Output of a DFT surrogate:

Compound  Symmetry  Theory  Remark  Result
YAgP2Se6  P-31c  ML-r²SCAN+rVV10  -  shear modulus 12.9 GPa
film of Sc2Pt on AlGaN2 (0001)  -  ML-r²SCAN  -  interface energy -0.70 J/m²
melt-quenched amorphous Ti34.6O57.5N7.8  -  ML-r²SCAN+rVV10  a learned potential made the glass  formation energy -3.05 eV/atom
CaZrO3/BaSnO3 on BiScO3(001)  -  an ML model of a dielectric-dependent hybrid + SOC  this method failed a lab check  hole barrier from the first layer into the second 0.22 eV
BaIrIn3  Cmmm  ML-r²SCAN  -  predicted band gap 0.00 eV
film of YNi3 on 3C-SiC (110)  -  ML-r²SCAN with HSE06 band edges  this method failed a lab check  electron barrier 0.61 eV
Sr5La2O2  P1  ML-r²SCAN+rVV10  -  shear modulus 10.4 GPa
melt-quenched amorphous P-doped La2O3 (2 cation % P)  -  ML-r²SCAN+rVV10  a learned potential made the glass  formation energy -3.64 eV/atom